Surrogate-model predictions for possibly hypothetical materials:

Calculations on C5H4O4 (Cmcm) with ML-r2SCAN shifted to the HSE06 gap yield an estimated onset above band gap of 0.12 eV.

Calculations on Co10H14MgN4O8 (P-1) with ML-r2SCAN+rVV10 shifted to the HSE06 gap yield an estimated onset above band gap of 0.13 eV.